Predictions of a model fitted to DFT.

## Ce3RuN4 in C2/m, neutral N vacancy, N-rich
ML-r2SCAN meta-GGA results
formation energy: 1.64 eV

## O₅Sc₂Zn₂ in #33, neutral V_O, μ_O at the O-rich limit
ML-r2SCAN meta-GGA results
formation energy: 4.74 eV

## In₂Ru₈Te in #123, neutral V_In, μ_In at the In-rich limit
ML-r2SCAN meta-GGA results
formation energy: 2.04 eV

## BaCo₂NbPSi in #31, neutral V_Co, μ_Co at the Co-rich limit
ML-r2SCAN meta-GGA results
formation energy: 1.00 eV

## GeH₁₂Na₄O₁₂Zr in #147, neutral V_O, μ_O at the O-rich limit
ML-r2SCAN meta-GGA results
formation energy: 3.56 eV

## LiAuO in I4/mmm, neutral O vacancy, O-rich
ML-r2SCAN meta-GGA results
formation energy: 2.84 eV

## BaNiO₆Pd₂ in #65, neutral V_O, μ_O at the O-rich limit
ML-r2SCAN meta-GGA results
formation energy: 1.80 eV

## As₂Ba₃CdNa₂O₂ in #164, neutral V_O, μ_O at the O-rich limit
ML-r2SCAN meta-GGA results
formation energy: 5.67 eV

## AsCo₂O₂₀P₃Ti₄ in #1, neutral V_O, μ_O at the O-rich limit
ML-r2SCAN+U results
formation energy: 2.39 eV

## K₃ScSe₃ in #198, neutral V_Se, μ_Se at the Se-rich limit
ML-r2SCAN meta-GGA results
formation energy: 4.53 eV

## YNbF6 in P3, neutral F vacancy, F-rich
ML-r2SCAN meta-GGA results
formation energy: 6.13 eV

## AmOPZn in #166, neutral V_Am, μ_Am at the Am-rich limit
ML-r2SCAN+rVV10 results
formation energy: 5.18 eV

## GeIr₂Nb₂Si in #6, neutral V_Ir, μ_Ir at the Ir-rich limit
ML-r2SCAN meta-GGA results
formation energy: 4.24 eV

## copper vanadium telluride in #120, neutral Va_Te, μ_Te at the Te-rich limit
ML-r2SCAN meta-GGA results
formation energy: 3.07 eV

## Co₅Si₃ in #140, neutral V_Co, μ_Co at the Co-rich limit
ML-r2SCAN meta-GGA results
formation energy: 0.62 eV

## As₃Sn₂Th₅ in #166, neutral V_As, μ_As at the As-rich limit
ML-r2SCAN meta-GGA results
formation energy: 4.48 eV